Machine-learning estimates (not simulated directly):

Nb2Co3Ru3 in Pmmm, (102) surface by ML-DFT-r2SCAN → work function 4.33 eV